Predictions of a model fitted to DFT for materials that may not exist

RuAl(110) on Si3N4(10−10) (α-silicon nitride structure); ML-r2SCAN+rVV10 (remark: this method failed a lab check); interfacial work of separation: 2.67 J/m2
Pb(111) bonded to ilmenite-structured ZnTiO₃(0001); ML-r2SCAN+rVV10 (remark: this method failed a lab check); interfacial work of separation: 0.66 J/m2
Cr(110) bonded to X1 oxyorthosilicate-structured La₂SiO₅(1̄01); ML-r2SCAN+rVV10 (remark: this method failed a lab check); interfacial work of separation: 1.46 J/m2
TiAl(101) on BeAl2O4(100) (olivine structure); ML-r2SCAN+rVV10 (remark: this method failed a lab check); interfacial work of separation: 1.82 J/m2
CoAl(110) bonded to trigonal boria-structured B₂O₃(011̄1); ML-r2SCAN+rVV10 (remark: this method failed a lab check); interfacial work of separation: 0.34 J/m2
Tl(0001) bonded to pseudobrookite-structured Ta₃N₅(110); ML-r2SCAN+rVV10 (remark: this method failed a lab check); interfacial work of separation: 0.72 J/m2
Al₃Sc(111) bonded to ζ-Fe2N-structured W₂C(101); ML-r2SCAN+rVV10 (remark: this method failed a lab check); interfacial work of separation: 3.47 J/m2
Hf(0001) bonded to rock salt-structured LiF(001); ML-r2SCAN+rVV10 (remark: this method failed a lab check); interfacial work of separation: 0.41 J/m2
CoAl(110) bonded to delafossite-structured PtCoO₂(011̄2); ML-r2SCAN+rVV10 (remark: this method failed a lab check); interfacial work of separation: 2.78 J/m2
CoAl(110) bonded to rock salt-structured NaF(110); ML-r2SCAN+rVV10 (remark: this method failed a lab check); interfacial work of separation: 0.63 J/m2
Ca(001) bonded to orthorhombic perovskite-structured YAlO₃(100); ML-r2SCAN+rVV10 (remark: this method failed a lab check); interfacial work of separation: 1.23 J/m2
Tl(0001) on OsB2(210) (ruthenium diboride structure); ML-r2SCAN+rVV10 (remark: this method failed a lab check); interfacial work of separation: 1.57 J/m2
CoAl(110) on In2O3(0001) (corundum structure); ML-r2SCAN+rVV10 (remark: this method failed a lab check); interfacial work of separation: 1.54 J/m2
CuPd(110) on Ti-ended Ti2GaC(0001) (211 MAX structure); ML-r2SCAN+rVV10 (remark: this method failed a lab check); interfacial work of separation: 4.88 J/m2
Pt₃Sn(111) bonded to spinel-structured ZnAl₂O₄(001); ML-r2SCAN+rVV10 (remark: this method failed a lab check); interfacial work of separation: 0.93 J/m2
Pb(001) bonded to ζ-Fe2N-structured V₂C(111); ML-r2SCAN+rVV10 (remark: this method failed a lab check); interfacial work of separation: 1.98 J/m2
W(110) bonded to ZrO₂(001) (tetragonal zirconia type); ML-r2SCAN+rVV10 (remark: this method failed a lab check); interfacial work of separation: 2.17 J/m2
TiAl(101) on Mo2N(100) (anti-anatase structure); ML-r2SCAN+rVV10 (remark: this method failed a lab check); interfacial work of separation: 3.79 J/m2
Fe(110) on N-ended Ta2N(0001) (ε-Fe2N structure); ML-r2SCAN+rVV10 (remark: this method failed a lab check); interfacial work of separation: 3.42 J/m2
Ru(0001) bonded to MgB-terminated aluminium diboride-structured MgB₂(101̄4); ML-r2SCAN+rVV10 (remark: this method failed a lab check); interfacial work of separation: 3.55 J/m2
Ru(0001) on Co-ended CoSi(111) (FeSi structure); ML-r2SCAN+rVV10 (remark: this method failed a lab check); interfacial work of separation: 4.30 J/m2
Cd(0001) on LaOCl(001) (matlockite structure); ML-r2SCAN+rVV10 (remark: this method failed a lab check); interfacial work of separation: 0.30 J/m2
Na(110) bonded to rock salt-structured CaO(110); ML-r2SCAN+rVV10 (remark: this method failed a lab check); interfacial work of separation: 0.93 J/m2
Mo(110) bonded to monoclinic tungsten trioxide-structured WO₃(010); ML-r2SCAN+rVV10 (remark: this method failed a lab check); interfacial work of separation: 1.85 J/m2
Au(111) bonded to rutile-structured SnO₂(110); ML-r2SCAN+rVV10 (remark: this method failed a lab check); interfacial work of separation: 1.08 J/m2
RuAl(110) bonded to W5Si3-structured Mo₅Si₃(101); ML-r2SCAN+rVV10 (remark: this method failed a lab check); interfacial work of separation: 4.30 J/m2
Sb(0001) bonded to valentinite-structured Sb₂O₃(100); ML-r2SCAN+rVV10 (remark: this method failed a lab check); interfacial work of separation: 0.19 J/m2
RuAl(110) bonded to Ca-terminated orthorhombic perovskite-structured CaZrO₃(010); ML-r2SCAN+rVV10 (remark: this method failed a lab check); interfacial work of separation: 1.22 J/m2
Pd(111) bonded to CuAl2-structured Ta₂Si(112); ML-r2SCAN+rVV10 (remark: this method failed a lab check); interfacial work of separation: 4.83 J/m2
CuZn(110) on LaAlO3(10−10) (rhombohedral perovskite structure); ML-r2SCAN+rVV10 (remark: this method failed a lab check); interfacial work of separation: 0.81 J/m2
CuZn(110) bonded to rock salt-structured LiF(001); ML-r2SCAN+rVV10 (remark: this method failed a lab check); interfacial work of separation: 0.31 J/m2